Rough figures, taken from calculations and perturbed at random

Compound, Space group, Case, Method, Remark, Result
diamond cubic Si, Fd-3m, Au on Si's site next to Se on Si's site, approximate HSE06 hybrid DFT, -, E_bind for Au_Si× + Se_Si• -> (Au_Si-Se_Si)• (positive = bound) 1.66 eV
monoclinic HfO2, P21/c, N on O's site next to Ti on Hf's site, approximate HSE06 hybrid DFT, the host may rearrange around N_O–Ti_Hf(+5), trap level Et − Ev (5+/3+) 0.73 eV
wurtzite GaN, P63mc, F on N's site next to Sc on Ga's site, approximate HSE06 hybrid DFT, -, E_bind for F_N× + Sc_Ga× -> (F_N-Sc_Ga)× (positive = bound) 0.91 eV
B4 ZnO, -, Li–N defect pair (Li_Zn–N_O), approximate HSE06 hybrid DFT, the host may rearrange around Li_Zn–N_O(+2); Li_Zn probably holds its hole too weakly here; the host may rearrange around N_O(+3), E_bind for Li_Zn′ + N_O••• -> (Li_Zn-N_O)•• (positive = bound) 2.69 eV
2H-AlN, -, Mg–Zn defect pair (Mg_Al–Zn_Al), approximate HSE06 hybrid DFT, -, E_bind for Mg_Al′ + Zn_Al× -> (Mg_Al-Zn_Al)′ (positive = bound) 0.13 eV
m-ZrO2, -, Ge–Ge defect pair (Ge_Zr–Ge_Zr), approximate HSE06 hybrid DFT, -, E_bind for neutral pair from neutral constituents (positive = bound) 0.55 eV
α-Al2O3, R-3c, Ca on Al's site next to Ge on Al's site, approximate HSE06 hybrid DFT, -, trap level Et − Ev (2+/+) -0.3 eV
cubic diamond (C), -, Be-vacancy complex (Be_C–V_C), approximate HSE06 hybrid DFT, -, trap depth Ec − Et (0/−) 3.42 eV
rhombohedral LaAlO3, -, lanthanum–oxygen divacancy (V_La–V_O), approximate HSE06 hybrid DFT, -, E_bind for V_La′′ + V_O•• -> (V_La-V_O)× (positive = bound) 0.35 eV
anatase (TiO2), -, vacancy–H defect pair (V_O–H_i), approximate HSE06 hybrid DFT, the atom fills the vacancy, "E_bind for n-type limit, EF = Ec (positive = bound) 0.86 eV"
monoclinic Ga2O3, -, Sn–vacancy defect pair (Sn_Ga–V_Ga), approximate HSE06 hybrid DFT, Sn_Ga–v_Ga can rearrange into a lower defect; v_Ga can rearrange into a lower defect, E_bind for Sn_Ga• + V_Ga′′′ -> (Sn_Ga-V_Ga)′′ (positive = bound) 1.64 eV
BN, F-43m, Be–vacancy defect pair (Be_B–V_N), approximate HSE06 hybrid DFT, -, trap level Et − Ev (2+/+) 0.99 eV
Ge, Fd-3m, "diffusion of interstitial Si, diamond-cubic, neutral charge state", approximate HSE06 hybrid DFT, -, migration barrier for 3D percolation 0.84 eV
SiGe, F-43m, "diffusion of interstitial La, ordered zinc-blende, 3+ charge state", approximate r2SCAN meta-GGA, "In r2SCAN, at the highest saddle, a mostly empty level lies below the host's valence edge, so the defect may not quite hold this charge there; At the highest saddle the closed shell isn't the lowest electronic state", migration barrier for 3D percolation 1.09 eV
bixbyite In2O3, -, Si–W defect pair (Si_In–W_In), approximate HSE06 hybrid DFT, -, E_bind for Si_In• + W_In••• -> (Si_In-W_In)•••• (positive = bound) -0.28 eV
SiC, P6_3mc, "diffusion of interstitial Cl, 4H, 1+ charge state", approximate r2SCAN meta-GGA, -, E_mig within the (0 0 1) plane 1.82 eV